Estimates for ideal, clean interfaces

| Compound | Method | Remark | W_sep [J m-2] |
|---|---|---|---|
| PtTe₂(0001)/Ba₂ZrO₄(001) stack | surrogate r2SCAN+rVV10 | this method failed a lab check: work of separation | 0.4 |
| Cu₂GeTe₃(010)/PbSe(110) stack | surrogate r2SCAN+rVV10 | this method failed a lab check: work of separation | 0.7 |
| Ir(111)/IrSi(011) (MnP type) interface | surrogate r2SCAN+rVV10 | this method has passed no lab check, and failed one on pairs that react | 3.8 |
| SiO₂(001) (P4₁2₁2)/LiOH(001) stack | surrogate r2SCAN+rVV10 | - | 2.2 |
| Ta₃S₂(010)/Ta₂C(0001) stack | surrogate r2SCAN+rVV10 | - | 2.1 |
| NdGa₂(10-12)/Sn(110) stack | surrogate r2SCAN+rVV10 | - | 1.9 |
| Pt₃Te₄(0001)/SrCN₂(01-12) stack | surrogate r2SCAN+rVV10 | this method failed a lab check: work of separation | 0.3 |
| cubic CdSe(111)A/GaSb(111)A stack | surrogate r2SCAN+rVV10 | - | 0.9 |
| Zn(0001) on VB(111) (CrB structure) | surrogate r2SCAN+rVV10 | this method has passed no lab check, and failed one on pairs that react | 2.5 |
| P-4m2 Si3Ge(110) [diamond structure (100)] on P-4m2 Ga2AsP(001) [zincblende (100)] | surrogate r2SCAN+rVV10 | - | 2.5 |
| RuAl(100)/TiSe(10-10) stack | surrogate r2SCAN+rVV10 | - | 4.1 |
| I4/mcm Ta5Si3(110) on R-3m PdCoO2(0001) | surrogate r2SCAN+rVV10 | - | 5.8 |
| Cr₃Si(111)/NbSe₂(0001) stack | surrogate r2SCAN+rVV10 | - | 2.6 |
| Nb₃Ge(100)/ScAs(100) stack | surrogate r2SCAN+rVV10 | - | 2 |
| Ta₂B(101)/Ga(100) stack | surrogate r2SCAN+rVV10 | - | 3.5 |
| TmOI(001)/BiCuS₂(001) stack | surrogate r2SCAN+rVV10 | - | 0.3 |